Machine-learning estimates, not calculations

* I-4 CZTSe(100)/I4_1/a calcium tungstate (001): ML-r²SCAN+rVV10 W_sep 0.33 J/m^2
* I4/mmm tungsten disilicide (001)/P-42_1c tetrapalladium sulfide (001): ML-r²SCAN+rVV10 W_sep 4.6 J/m^2
* Imma Ca3GeO(121)/Fm-3m potassium hexachloropalladate(IV) (110): ML-r²SCAN+rVV10 W_sep 2.02 J/m^2
* P-3m1 discandium carbide (01-11)/I4_1/a calcium molybdate (101): ML-r²SCAN+rVV10 (remark: this method failed a lab check: work of separation) W_sep 1.6 J/m^2
* Pa-3 PdAs2(110) on Fd-3m CoCr2O4(110): ML-r²SCAN+rVV10 (remark: this method failed a lab check: work of separation) W_sep 1.43 J/m^2
* Fd-3m magnesium aluminate (110)/R-3m sodium yttrium sulfide (10-14): ML-r²SCAN+rVV10 W_sep 1.19 J/m^2